Estimated by a model fitted to DFT

Q: What does surrogate HSE06 give for an Al–Na defect pair (Al_{Hf}–Na_{Hf}) in o-hafnia [#29] (remark: shallow levels aren't counted)?
A: The (0/-) charge transition level below the CBM is 5.03 eV.

Task: estimate the ML-HSE06 result for a La–Li defect pair (La_{Al}–Li_{Al}) in α-aluminum oxide [#167] (remark: shallow levels aren't counted).
Answer: (-/2-) charge transition level below the CBM 6 eV